Machine-learning estimates, not calculations

formula, method, work of interfacial separation [J m-2]
Sn(101)/TiRu(111) interface, ML-estimated r2SCAN+rVV10, 3.61